Calculated results with some random noise added

Compound  Case  Method  Remark  Energy of the +1/0 transition above the valence band top [eV]
monoclinic HfO2  Al_Hf substitutional defect as a nearest neighbour of Si substituting for Hf  approximate HSE06  the host may rearrange around Al_Hf–Si_Hf(+1)  1